Machine-learning estimates, not calculations

Compound & Theory & Remark & Interfacial work of separation [J/m²] \\
\hline
LaMg$_3$(100) covered by CuAl(001) & surrogate r²SCAN+rVV10 & - & 2.74 \\
cubic ZnS(100) covered by Cu$_3$NbS$_4$(100) & surrogate r²SCAN+rVV10 & - & 0.94 \\
Ti(0001) bonded to Sn-terminated SrSnO$_3$(010) (orthorhombic perovskite structure) & surrogate r²SCAN+rVV10 & this method failed a lab check: a work of adhesion's change between two substrates & 5.43 \\
Ti$_3$InN(100) covered by HoTe(100) & surrogate r²SCAN+rVV10 & - & 2.15 \\
PdCoO$_2$(01$\bar{1}$5) covered by Li(111) & surrogate r²SCAN+rVV10 & - & 3.83 \\
YH$_2$(110) covered by CrB(010) & surrogate r²SCAN+rVV10 & - & 2.31 \\
Pd$_{16}$S$_7$(110) covered by PdHg(101) & surrogate r²SCAN+rVV10 & - & 2.2 \\
SrBi$_2$Ta$_2$O$_9$(100) covered by MoC(10$\bar{1}$0) & surrogate r²SCAN+rVV10 & this method failed a lab check: work of separation & 2.3 \\
tetragonal BaTiO$_3$(100) covered by TiAlN$_2$(001) [rock salt (100)] & surrogate r²SCAN+rVV10 & this method failed a lab check: work of separation & 3.82 \\
FeSn(0001) covered by HoTl(111) & surrogate r²SCAN+rVV10 & - & 2.89 \\
BaSnO$_3$(110) covered by LuS(100) & surrogate r²SCAN+rVV10 & this method failed a lab check: work of separation & 2.72 \\
Pt(001) bonded to TiN(110) (rock salt structure) & surrogate r²SCAN+rVV10 & this method has passed no lab check, and failed one on pairs that react & 3.82 \\
RbPrSe$_2$(10$\bar{1}$4) covered by Ti$_3$Se$_4$(10$\bar{1}$0) & surrogate r²SCAN+rVV10 & this method failed a lab check: work of separation & 0.85 \\
NdS$_2$(010) covered by InGaAs$_2$(001) [zincblende (100)] & surrogate r²SCAN+rVV10 & - & 1.01 \\
Zn(0001) bonded to Ti$_5$Si$_3$(10$\bar{1}$0) (Mn5Si3 structure) & surrogate r²SCAN+rVV10 & this method has passed no lab check, and failed one on pairs that react & 2.13 \\
Fd-3m SrPd2(111) on P4/mmm MnPd(001) & surrogate r²SCAN+rVV10 & - & 2.22 \\
Imma Zn2SnO4(010) [spinel (110)] on Cmc21 Al4CO4(010) & surrogate r²SCAN+rVV10 & - & 1.93 \\
Bi$_2$Te$_2$Se(0001) covered by WSe$_2$(0001) & surrogate r²SCAN+rVV10 & - & 0.27 \\
BaHCl(001) covered by TaP(001) & surrogate r²SCAN+rVV10 & this method failed a lab check: work of separation & 1.05 \\
Pt(100) covered by Zr$_3$Ge(100) & surrogate r²SCAN+rVV10 & - & 5.62 \\
P3121 GaPO4(0001) on Cmcm Ca3VN3(010) & surrogate r²SCAN+rVV10 & - & 2.63 \\
Pbam Bi2Al4O9(001) on P-43m Cu3TaSe4(100) & surrogate r²SCAN+rVV10 & - & 0.61 \\
cubic TaN(100) covered by Mo$_2$B(001) & surrogate r²SCAN+rVV10 & - & 3.76 \\
PbS(111) covered by Zr$_5$Ge$_3$(0001) & surrogate r²SCAN+rVV10 & this method failed a lab check: work of separation & 2.35 \\